Machine-learning estimates, not calculations

With ML-r2SCAN+rVV10, we obtain for an I4/mcm Fe2B(001)/Fm-3m LaTe(100) stack an ideal work of separation of 1.99 J/m².
Calculations on a Fm-3m MgO(100)/C2221 Y3TaO7(010) stack with ML-r2SCAN+rVV10 yield an ideal work of separation of 0.49 J/m².
Calculations on an I4/mmm Gd2BiO2(103)/Fm-3m TaN(100) stack with ML-r2SCAN+rVV10 yield an ideal work of separation of 1.58 J/m².
With ML-r2SCAN+rVV10, we obtain for La(001) on top of CaO(110) (remark: this method failed a lab check: a work of adhesion's change between two substrates) an ideal work of separation of 1.56 J/m².
With ML-r2SCAN+rVV10, we obtain for a P63mc CuI(10-10)/F-43m InP(111)A stack an ideal work of separation of 0.59 J/m².
With ML-r2SCAN+rVV10, we obtain for P63/mmc Ti2GaN(0001) on P21/m ZrTe3(10-1) an ideal work of separation of 2.99 J/m².
With ML-r2SCAN+rVV10, we obtain for a Fm-3m Au(100)/Pm-3m FeCo(110) stack an ideal work of separation of 3.38 J/m².
Calculations on a R-3m Ge4As2Te7(0001)/Fm-3m Li2O(111) stack with ML-r2SCAN+rVV10 yield an ideal work of separation of 0.29 J/m².
Calculations on a P-6m2 WC(10-11)/I41/amd YPO4(110) stack with ML-r2SCAN+rVV10 (remark: this method failed a lab check: work of separation) yield an ideal work of separation of 1.18 J/m².
With ML-r2SCAN+rVV10, we obtain for a Fm-3m Au(111)/I-42m Cu2ZnSiTe4(001) stack (remark: this method failed a lab check: work of separation) an ideal work of separation of 0.95 J/m².
Calculations on Sn(100) on top of Zr-ended SrZrO3(101) with ML-r2SCAN+rVV10 (remark: this method failed a lab check: a work of adhesion's change between two substrates) yield an ideal work of separation of 0.67 J/m².
With ML-r2SCAN+rVV10, we obtain for a P4/mmm CoPt(001)/F-43m InP(100) stack (remark: this method failed a lab check: work of separation) an ideal work of separation of 3.39 J/m².
With ML-r2SCAN+rVV10, we obtain for Ta(110) on top of diamond-type C(001) (remark: this method failed its lab check) an ideal work of separation of 4.45 J/m².
Calculations on Fm-3m Ag(111) on Pm-3n V3Sb(100) with ML-r2SCAN+rVV10 yield an ideal work of separation of 2.26 J/m².
Calculations on P42/m La2Pd2O5(110) on P42/mnm NiF2(101) with ML-r2SCAN+rVV10 yield an ideal work of separation of 1.56 J/m².
With ML-r2SCAN+rVV10, we obtain for an I4/m Zr5Te4(100)/P63/mcm Zr5Si3(10-10) stack an ideal work of separation of 1.65 J/m².
Calculations on a Pnma Sb2Se3(100)/R-3m CuCrO2(1-102) stack with ML-r2SCAN+rVV10 yield an ideal work of separation of 0.54 J/m².
Calculations on a P213 RuSi(100)/I-42d AgGaTe2(101) stack with ML-r2SCAN+rVV10 yield an ideal work of separation of 1.39 J/m².
With ML-r2SCAN+rVV10, we obtain for an Immm Nb3B4(001)/Fm-3m CeO2(111) stack (remark: this method failed a lab check: work of separation) an ideal work of separation of 3.08 J/m².
Calculations on La(111) on LaPO4(010) (monazite structure) with ML-r2SCAN+rVV10 (remark: this method failed a lab check: a work of adhesion's change between two substrates) yield an ideal work of separation of 0.96 J/m².
Calculations on Sr(111) on top of baddeleyite-type HfO2(−111) with ML-r2SCAN+rVV10 (remark: this method failed a lab check: a work of adhesion's change between two substrates) yield an ideal work of separation of 1.04 J/m².
Calculations on a Pbcn Rh2S3(100)/R-3m LiRhO2(10-14) stack with ML-r2SCAN+rVV10 yield an ideal work of separation of 1.45 J/m².
With ML-r2SCAN+rVV10, we obtain for a F-43m GaAs(111)B/P-421m BaS3(101) stack an ideal work of separation of 0.9 J/m².
With ML-r2SCAN+rVV10, we obtain for P4/nmm BaHBr(001) on Fd-3m Y2Ti2O7(100) an ideal work of separation of 0.52 J/m².
With ML-r2SCAN+rVV10, we obtain for Re(0001) on top of Li3PO4(010) (remark: this method failed a lab check: a work of adhesion's change between two substrates) an ideal work of separation of 0.69 J/m².
Calculations on an Im-3m W(111)/Fm-3m LaN(100) stack with ML-r2SCAN+rVV10 (remark: this method failed a lab check: work of separation) yield an ideal work of separation of 2.87 J/m².
Calculations on a Pm-3m TiIr3(100)/P4/nmm TaMoN(001) stack with ML-r2SCAN+rVV10 yield an ideal work of separation of 3.22 J/m².
Calculations on a Pm-3m ScPt3(100)/P63/mmc V2AlC(0001) stack with ML-r2SCAN+rVV10 yield an ideal work of separation of 5.39 J/m².
Calculations on a Pa-3 PtP2(100)/I-42m Zr3GeO8(001) stack with ML-r2SCAN+rVV10 yield an ideal work of separation of 1.2 J/m².
With ML-r2SCAN+rVV10, we obtain for a Fm-3m LiH(100)/Cmc21 BaMgF4(010) stack an ideal work of separation of 0.56 J/m².
Calculations on a Pnnm Pd2B(010)/P42/mnm TiO2(101) stack with ML-r2SCAN+rVV10 (remark: this method failed a lab check: work of separation) yield an ideal work of separation of 1.23 J/m².
With ML-r2SCAN+rVV10, we obtain for a Cmcm CaTi2O4(001)/Fm-3m BaSe(100) stack (remark: this method failed a lab check: work of separation) an ideal work of separation of 1.17 J/m².